Surrogate-model predictions for known or invented materials (not calculations):

Within ML-r2SCAN+rVV10 with HSE06 band edges, a Ru(0001) coating on K-terminated KMgF3(001) is found to have an electron barrier of 5.8 eV. a CuPd(110) coating on ZnAl2O4(001) was studied in ML-r2SCAN+rVV10 with HSE06 band edges, where its electron barrier equals 2.9 eV. Within ML-r2SCAN+rVV10 with HSE06 band edges, a Sn(100) coating on HfGeO4(112) is found to have an electron barrier of 2.9 eV. Within ML-r2SCAN+rVV10 with HSE06 band edges, a Cu(111) coating on α-cristobalite-type SiO2(001) is found to have an electron barrier of 3.4 eV. a K(110) coating on SrF2(111) was studied in ML-r2SCAN+rVV10 with HSE06 band edges, where its electron barrier equals 1.3 eV. Ir(001) on Sr-ended SrHfO3(101) (orthorhombic perovskite structure) was studied in ML-r2SCAN+rVV10 with HSE06 band edges, where its electron barrier equals 2.7 eV. Os(0001) on ZnO(10−10) (wurtzite structure) was studied in ML-r2SCAN+rVV10 with HSE06 band edges, where its electron barrier equals 0.3 eV. Within ML-r2SCAN+rVV10 with HSE06 band edges, a Pt(001) coating on BaWO4(101) is found to have an electron barrier of 3.3 eV. Within ML-r2SCAN+rVV10 with HSE06 band edges, an Ir(001) coating on V2O5(001) is found to have an electron barrier of 0.5 eV. Cu(001) on KMgF3(110) (cubic perovskite structure) was studied in ML-r2SCAN+rVV10 with HSE06 band edges, where its electron barrier equals 3.3 eV. a NiAl(110) coating on BaWO4(001) was studied in ML-r2SCAN+rVV10 with HSE06 band edges, where its electron barrier equals 1.8 eV. a Ga(010) coating on baddeleyite-type HfO2(111) was studied in ML-r2SCAN+rVV10 with HSE06 band edges, where its electron barrier equals 1.7 eV.